Estimated by a model fitted to DFT

- monoclinic HfO2, complex of Ca replacing a Hf atom and a Co atom at an interstitial site: estimated HSE06 (remark: shallow levels aren't counted) location of ε(0/-1) above the valence band edge 3.34 eV